Substitutional Al on the Ga site in Cu2Ga2Te3S (C2, #5) (Δμ at the growth limit of lowest defect ΔH_f) was studied in ML-r2SCAN+rVV10 with HSE06 band edges (remark: further charges may be stable), where its formation energy with Fermi level in mid gap equals 0.16 eV.
A vacant Li site in Li5Fe3O8 (C2, #5) (Δμ at the growth limit of lowest defect ΔH_f) was studied in ML-r2SCAN with HSE06 band edges (remark: further charges may be stable), where its formation energy with Fermi level in mid gap equals 1.01 eV.
Interstitial H in SrCaZn2As3 (C2/m) was studied in an ML model of the study of a defect (r2SCAN, against HSE06's band edges) (remark: further charges may be stable), where its defect's formation energy in mid-gap, under the growth that favours it equals 1.35 eV.
Sn on Ga's site in Ga2O3 (C2/m) was studied in an ML model of the study of a defect (r2SCAN, against HSE06's band edges) (remark: further charges may be stable), where its defect's formation energy in mid-gap, under the growth that favours it equals -0.73 eV.
Within an ML model of the study of a defect (r2SCAN+rVV10, against HSE06's band edges), P on S's site in (As4S5)(S8)3 (P1) (remark: further charges may be stable) is found to have a defect's formation energy in mid-gap, under the growth that favours it of 1.72 eV.
An interstitial H atom in CuHgTeBr (Pmma, #51) was studied in an ML model of the study of a defect (r2SCAN, against HSE06's band edges) (remark: further charges may be stable), where its defect's formation energy in mid-gap, under the growth that favours it equals 1.45 eV.
Within an ML model of the study of a defect (r2SCAN+rVV10, against HSE06's band edges), interstitial H in HgS (P3221) (remark: further charges may be stable) is found to have a defect's formation energy in mid-gap, under the growth that favours it of 1.02 eV.
Within ML-r2SCAN with HSE06 band edges, interstitial Y in MgY2S4 (Fd-3m) (in the growth that favours it most) (remark: further charges may be stable) is found to have a formation energy with Fermi level in mid gap of -1.17 eV.
Substitutional As on the Se site in gallium(II) selenide (P-6m2, #187) (Δμ at the growth limit of lowest defect ΔH_f) was studied in ML-r2SCAN+rVV10 with HSE06 band edges (remark: further charges may be stable), where its formation energy with Fermi level in mid gap equals 0.43 eV.
N on O's site in MgSn2O5 (Cmcm) (in the growth that favours it most) was studied in ML-r2SCAN with HSE06 band edges (remark: further charges may be stable), where its formation energy with Fermi level in mid gap equals 3.05 eV.
Fe on the Si site in Fe4SiO8 (C2/c, #15) (Δμ at the growth limit of lowest defect ΔH_f) was studied in ML-r2SCAN with HSE06 band edges (remark: further charges may be stable), where its formation energy with Fermi level in mid gap equals 0.61 eV.
Substitutional Fe on the Ga site in GaAl3P4 (P-43m, #215) (Δμ at the growth limit of lowest defect ΔH_f) was studied in ML-r2SCAN with HSE06 band edges (remark: further charges may be stable), where its formation energy with Fermi level in mid gap equals 1.44 eV.